| compound | theory | remark | result |
|---|---|---|---|
| Fm-3m CaS(100) on P21/c La2SiO5(10-1) | ML-r2SCAN+rVV10 with HSE06 band edges | - | Ev(CaS) - Ev(La2SiO5) 1.71 eV |
| R3m MoS2(0001)/R3m CsGeI3(11-20) | ML-r2SCAN+rVV10 with HSE06 band edges | - | Ev(MoS2) - Ev(CsGeI3) -0.39 eV |
| Pnma GdGaO3(100)/Fd-3m Si(110) | ML-r2SCAN+rVV10 with HSE06 band edges | 4f levels left out | Ev(GdGaO3) - Ev(Si) -3.99 eV |
| Cmcm KCuO2(110)/R-3m Ca2PI(10-11) | ML-r2SCAN+rVV10 with HSE06 band edges | - | Ev(KCuO2) - Ev(Ca2PI) -2.03 eV |
| F-43m GaSb(110)/F-43m CdTe(100), coincidence cell 2 | ML-r2SCAN+rVV10 with HSE06 band edges | - | Ev(GaSb) - Ev(CdTe) 0.77 eV |
| Immm LiC(011)/F-43m BP(110) | ML-r2SCAN+rVV10 with HSE06 band edges | - | Ev(LiC) - Ev(BP) -2.10 eV |
| I-42m Zr3GeO8(101)/R-3m CdCl2(0001) | ML-r2SCAN+rVV10 with HSE06 band edges | - | Ev(Zr3GeO8) - Ev(CdCl2) 1.87 eV |
| P2_1/m HfSe3(001)/Pnma LaInO3(100) | ML-r2SCAN+rVV10 with HSE06 band edges | - | Ev(HfSe3) - Ev(LaInO3) 0.91 eV |